Approximate values from a learned model for possibly hypothetical materials:

amorphous Si51Se31Te18 by ML-r²SCAN with HSE06's shift (remark: a learned potential made the glass; this method failed a lab check) → predicted E_Tauc 1.6 eV
h-BN monolayer in contact with NbS2 by ML-r²SCAN+rVV10 with HSE06 band edges (remark: this method failed a lab check) → n-type Schottky barrier 3.9 eV